Surrogate-model predictions for real and hypothetical materials (not calculations).

formula  theory  remark  estimated Tauc gap [eV]
amorphous hafnium aluminum germanium oxynitride (Hf0.53Al0.27Ge0.2O1.65N0.143)  ML-r2SCAN with HSE06's shift  a learned potential made the glass; this method failed a lab check  4.7
a-Al0.44P0.31Ta0.25O2.06  ML-r2SCAN with HSE06's shift  a learned potential made the glass; this method failed a lab check  5.2
a-Al0.36Hf0.26Sc0.2Lu0.18O1.63  ML-r2SCAN with HSE06's shift  a learned potential made the glass; this method failed a lab check  5.7
amorphous 40MgO·29SiO$_2$·23WO$_3$·8GeO$_2$  ML-r2SCAN with HSE06's shift  a learned potential made the glass; this method failed a lab check  4.7
a-Se0.34Ge0.33Te0.3As0.03  ML-r2SCAN with HSE06's shift  a learned potential made the glass; this method failed a lab check  0.8
a-Te0.47Ge0.35O0.18  ML-r2SCAN with HSE06's shift  a learned potential made the glass; this method failed a lab check  0.8
amorphous Ti32Si29Ge26Te13 oxide  ML-r2SCAN with HSE06's shift  a learned potential made the glass; this method failed a lab check  4.3
amorphous Ge32Nb16As7S45  ML-r2SCAN with HSE06's shift  a learned potential made the glass; this method failed a lab check  1.2
a-In0.54Al0.37Se0.09  ML-r2SCAN with HSE06's shift  a learned potential made the glass; this method failed a lab check  1.1
a-Hf0.75Ge0.25Ox  ML-r2SCAN with HSE06's shift  a learned potential made the glass; this method failed a lab check  5.3
a-Al0.39Te0.34Zr0.27O1.81  ML-r2SCAN with HSE06's shift  a learned potential made the glass; this method failed a lab check  4.1
a-Ge0.41In0.32Te0.27  ML-r2SCAN with HSE06's shift  a learned potential made the glass; this method failed a lab check  0.3
a-S-Si-Se (25 at.% Si and 25 at.% Se, balance S)  ML-r2SCAN with HSE06's shift  a learned potential made the glass; this method failed a lab check  2.6
a-Si0.39La0.36Al0.25O1.7  ML-r2SCAN with HSE06's shift  a learned potential made the glass; this method failed a lab check  6.3
amorphous Si75Al19B6 oxynitride with 23% N  ML-r2SCAN with HSE06's shift  a learned potential made the glass; this method failed a lab check  5.8
a-Ge0.44S0.24Te0.17Se0.15  ML-r2SCAN with HSE06's shift  a learned potential made the glass; this method failed a lab check  0.9